Machine-learning estimates, not calculations

According to ML-predicted r2SCAN+rVV10, P-3m1 Sb2Te(0001) on Pnma BaBr2(001) (remark: this method failed a lab check: work of separation) has a work of separation of 0.24 J/m². At the ML-predicted r2SCAN+rVV10 level, CuAu$_3$(100) on Ir(111) shows a work of separation of 3.67 J/m². According to ML-predicted r2SCAN+rVV10, I4/mmm TiGa3(001) on I4/mmm Gd2BiO2(103) has a work of separation of 1.71 J/m². According to ML-predicted r2SCAN+rVV10, LaScO$_3$(001) on cubic CdS(110) has a work of separation of 1.26 J/m².